Source of all values: a machine-learned model estimating the named method's output, not calculations or measurements. Some random noise has been added.

Evaluating the binding energy of the complex (neutral defects, > 0 is attractive) for As on O's site next to interstitial B in alpha-SnO (P4/nmm) with estimated DFT-HSE06 gives 1.20 eV.
Q: What is the estimated DFT-HSE06 binding energy E_b (neutral pair from neutral constituents, positive = bound) for interstitial Co next to O-site C (Co_i–C_O) in hexagonal La2O3 (P-3m1)? A: 4.8 eV.
In the estimated DFT-HSE06 description of the Se–Be complex (Se$_{O}$–Be$_{La}$) in rhombohedral perovskite lanthanum aluminate, the binding energy (positive if they attract) (between neutral defects) is about 1.9 eV.
Property: binding energy E_b (neutral defects, energy cost of separating the pair); system: the (As_S–Se_S) defect complex in cubic ZnS; estimated DFT-HSE06 value: 0.61 eV.
The pair stabilization energy (energy saved by combining two neutral defects into a neutral complex) for the Cr adatom immediately neighbouring As occupying one Mo site in monolayer MoSe2, according to estimated DFT-HSE06, is 3.7 eV.
Modelling Ge on Sn's site next to interstitial S in alpha-SnO (P4/nmm) with estimated DFT-HSE06, one finds that the binding energy of the complex (neutral defects, energy released on pairing) is about 0.03 eV.
Going by estimated DFT-HSE06, the pair binding energy (positive = bound) for neutral defects for the complex formed by oxygen-site fluorine and titanium in an interstitial position (F_O–Ti_i) in alpha-alumina should be about -0.9 eV.
As for substitutional manganese on the tungsten site next to a cobalt interstitial in 2H-tungsten(IV) selenide, the binding energy (positive if they attract) (between neutral defects) with estimated DFT-HSE06 comes out at 1.4 eV.
For a P–C defect pair (P_Al–C_O) in rhombohedral LaAlO3 (R-3c), the binding energy (positive if they attract) (between neutral defects) expected from estimated DFT-HSE06 is about 5.0 eV.
With exchange and correlation described by estimated DFT-HSE06, the Eb (energy cost of separating the pair) for neutral defects for Bi on the O site adjacent to As on the Si site in alpha-quartz SiO2 (P3221, no. 154) is about 5.4 eV.
Estimated DFT-HSE06 neutral binding energy (referenced to the two isolated neutral defects, positive if pairing is favoured) for an adsorbed Co atom adjacent to H on the S sublattice in monolayer MoS2: 1.74 eV.
For Hf on In's site next to N on P's site in zinc-blende InP (F-43m), we find the estimated DFT-HSE06 pair binding energy for neutral defects (energy cost of separating the pair) to be about 1.1 eV.
